# Approximate values from a learned model for possibly hypothetical materials (not calculations)

With ML-DFT-r2SCAN, we obtain for TlScF4 [P21/c] a universal anisotropy index A^U of 1.7.
Calculations on K2BaMnV2O8 [P-3m1] with ML-r2SCAN+U yield a universal anisotropy index A^U of 0.20.
Calculations on AlOF [Pmmn] with ML-r2SCAN+rVV10 yield a universal anisotropy index A^U of 5.
With ML-DFT-r2SCAN, we obtain for La4GaSe2S [P2/m] a universal anisotropy index A^U of 1.6.
Calculations on Sc3B3N [P-3m1] with ML-DFT-r2SCAN yield a universal anisotropy index A^U of 0.3.
Calculations on Sc2IrPdSn4 [Amm2] with ML-DFT-r2SCAN yield a universal anisotropy index A^U of 2.1.
Calculations on Er2Zr2TaAlAs3 [P3] with ML-DFT-r2SCAN yield a universal anisotropy index A^U of 0.28.
With ML-DFT-r2SCAN, we obtain for In3Sb2S2 [R-3m] a universal anisotropy index A^U of 0.8.
Calculations on Ca3ZnO4 [P3121] with ML-DFT-r2SCAN yield a universal anisotropy index A^U of 0.10.
With ML-DFT-r2SCAN, we obtain for SrY6Al2 [P4/mmm] a universal anisotropy index A^U of 0.6.
Calculations on ZnPSeTe2 [C2/m] with ML-r2SCAN+rVV10 yield a universal anisotropy index A^U of 4.
Calculations on SrLaAl4 [Immm] with ML-DFT-r2SCAN yield a universal anisotropy index A^U of 0.22.
With ML-DFT-r2SCAN, we obtain for Y5Ga2Al [I4/mcm] a universal anisotropy index A^U of 0.7.
Calculations on Hf4SnC2Sb [P-6m2] with ML-DFT-r2SCAN yield a universal anisotropy index A^U of 0.23.
Calculations on Sc4InAg3 [P4/mmm] with ML-DFT-r2SCAN yield a universal anisotropy index A^U of 1.8.
Calculations on ZrPtZn [P-62m] with ML-DFT-r2SCAN yield a universal anisotropy index A^U of 0.7.
With ML-DFT-r2SCAN, we obtain for BaTiV2O8 [P-3] a universal anisotropy index A^U of 0.9.
Calculations on Sr2Ir3AuGe4 [P-4m2] with ML-DFT-r2SCAN yield a universal anisotropy index A^U of 2.0.
Calculations on N3CuAg2 [P-3m1] with ML-DFT-r2SCAN yield a universal anisotropy index A^U of 8.
With ML-DFT-r2SCAN, we obtain for K2Al3HF12 [R-3m] a universal anisotropy index A^U of 1.4.
Calculations on GdYO2S [P3m1] with ML-DFT-r2SCAN yield a universal anisotropy index A^U of 0.08.
With ML-DFT-r2SCAN, we obtain for Sc3CuTi8 [R3m] a universal anisotropy index A^U of 0.3.
With ML-DFT-r2SCAN, we obtain for Ba2FeRh2 [Immm] a universal anisotropy index A^U of 1.4.
With ML-r2SCAN+rVV10, we obtain for HgGe2Bi2 [C2/m] a universal anisotropy index A^U of 3.
Calculations on Ti3Al4Ge2 [C2] with ML-DFT-r2SCAN yield a universal anisotropy index A^U of 0.18.
Calculations on Lu5Cu3O12 [P1] with ML-r2SCAN+U yield a universal anisotropy index A^U of 0.5.
Calculations on BaOs7O9 [P4/mmm] with ML-DFT-r2SCAN yield a universal anisotropy index A^U of 0.5.
With ML-DFT-r2SCAN, we obtain for MoYAs [F-43m] a universal anisotropy index A^U of 0.7.
With ML-DFT-r2SCAN, we obtain for Li2ZrF6 [P42/mnm] a universal anisotropy index A^U of 1.2.
Calculations on MgPdAu [Cmcm] with ML-DFT-r2SCAN yield a universal anisotropy index A^U of 1.1.
With ML-r2SCAN+rVV10, we obtain for BaTa2S6 [C2/m] a universal anisotropy index A^U of 4.
Calculations on YHfZn17 [R3m] with ML-r2SCAN+rVV10 yield a universal anisotropy index A^U of 0.03.